Machine-learning estimates, not calculations

P6/mmm YSi2(10-11) on I41/a CaWO4(001) by ML-predicted r²SCAN+rVV10 (remark: this method failed a lab check: work of separation) → work of interfacial separation 0.54 J/m2
Fm-3m thallium hexachloroplatinate (111) covered by P-3m1 zirconium ditelluride (0001) by ML-predicted r²SCAN+rVV10 (remark: this method failed a lab check: work of separation) → work of interfacial separation 0.28 J/m2